About these data: all values are estimated by a machine-learned model of the named method and are neither calculated nor measured. Some random noise has been added.

We consider the W-on-Ga substitution in the first coordination shell of interstitial N in GaAs, for which the estimated HSE06 defect binding energy (pair and separate parts all uncharged, positive means bound) is 2.93 eV.
For zinc-blende CdTe containing Se at a site normally held by Te and S occupying one Te site as nearest neighbours (remark: all defects neutral), we find the estimated HSE06 binding energy to be 0.22 eV.
Turning to the Zr interstitial paired with S occupying one C site at nearest-neighbour distance in 3C-SiC, the estimated HSE06 pairing energy (isolated neutral defects minus neutral pair, positive if bound) amounts to -0.05 eV.
Entry for the Zn_i defect directly beside an extra Zn atom between lattice sites in zinc-blende ZnTe: estimated HSE06 association energy (energy released on pairing, with all species neutral) = 0.4 eV.
Estimated pair stabilization energy (energy saved by combining two neutral defects into a neutral complex) for an interstitial Al atom paired with Mn at an interstitial site at nearest-neighbour distance in anatase TiO2 (estimated HSE06): 0.08 eV.
This section concerns the 1NN complex of an extra Mn atom between lattice sites with a single Ca atom replacing Cd in zinc-blende CdTe, whose pair stabilization energy (energy saved by combining two neutral defects into a neutral complex) in estimated HSE06 is about 0.4 eV.
Note on F substituting for Te with the Li-on-Zn substitution as its nearest neighbour in ZnTe (F-43m): defect-pair binding energy (all species neutral, positive for attraction) with estimated HSE06 is 2.43 eV.
Estimated HSE06 predicts the binding energy (energy released when two neutral defects form a neutral pair) for the first-neighbour pair formed by Ta substituting for Ca and an empty Ca lattice site in CaF2 (Fm-3m) to be 7.8 eV.
We report the estimated HSE06 binding energy (separated minus paired, all defects neutral) for the 1NN complex of Sn occupying one Ti site with a single F interstitial in TiO2 (I41/amd) as about 0.51 eV.
Entry for the nearest-neighbour pair of Ni at an interstitial site and a single Cu atom replacing Ga in GaSb (F-43m): estimated HSE06 binding energy (energy released when two neutral defects form a neutral pair) = 1.09 eV.
In this work, the neutral binding energy (referenced to the two isolated neutral defects, positive if pairing is favoured) for the 1NN complex of F occupying one O site with vanadium on the Si sublattice in SiO2 at the estimated HSE06 level is about 1.9 eV.
For a single Ru adatom immediately neighbouring substitutional Ca on the Mo site in monolayer MoS2, the defect-pair binding energy (all species neutral, positive for attraction) at the estimated HSE06 level of theory is about 2.2 eV.
Based on estimated HSE06, the defect-pair binding energy for a complex of an extra Ru atom between lattice sites and N on the As sublattice at nearest-neighbour separation in zinc-blende BAs (remark: all defects neutral) is estimated at 2.8 eV.
For the pair binding energy (energy of the isolated neutral defects minus that of the neutral pair) of a vacancy on the B sublattice and one Al atom in place of a host B atom side by side in BN (P63/mmc), estimated HSE06 yields 2.5 eV.
The estimated HSE06 result for the defect-pair binding energy of a pair of adjacent defects in bulk 2H-WSe2 comprising substitutional Te on the Se site and C occupying one Se site (remark: all defects neutral) is 0.3 eV.
Here the association energy (energy released on pairing, with all species neutral) for the Na-on-Mo substitution directly beside an interstitial Ta atom in bulk 2H-MoS2 is given by estimated HSE06 as 2.31 eV.
